ML-r2SCAN+U+rVV10 predicts that NH4Be(HCO2)Cl2 in C2/c (remark: without LO-TO splitting) has an ω_max(Γ) of 3547 cm-1.

ML-r²SCAN gives InAu₃ in Pm3̄m (remark: without LO-TO splitting) an ω_max(Γ) of 130 cm-1.